Machine-learning estimates, not calculations

formula, functional, remark, work of separation [J/m²]
P4/nmm CuMnAs(001) on Pm-3m Cu3Au(111), ML-estimated r2SCAN+rVV10, -, 3
Fm-3m Co2MnGe(110) on Pm-3m ScAl3(111), ML-estimated r2SCAN+rVV10, -, 3.47
Cmcm YGe(111) on P-3m1 SrZn2P2(0001), ML-estimated r2SCAN+rVV10, this method failed a lab check: work of separation, 1.38
Fdd2 Y3Ge5(011) on Pm-3m TlBr(110), ML-estimated r2SCAN+rVV10, this method failed a lab check: work of separation, 0.81